These calculated values have been blurred a little, so none is exact

Compound & Space group & System & Functional & Remark & Result \\
\hline
wurtzite GaN & P63mc & vacancy on the N site beside substitutional C on the Ga sublattice & approximate HSE06 & C_Ga–v_N can rearrange into a lower defect & +2/+1 thermodynamic level (from VBM) 2.48 eV \\
4H-SiC & - & Ge substituting for Si paired with an empty Si lattice site at nearest-neighbour distance & approximate HSE06 & Ge_Si–v_Si(0) can rearrange into a lower defect; Ge_Si–v_Si can rearrange into a lower defect; v_Si can rearrange into a lower defect & binding energy of the neutral pair 0.15 eV \\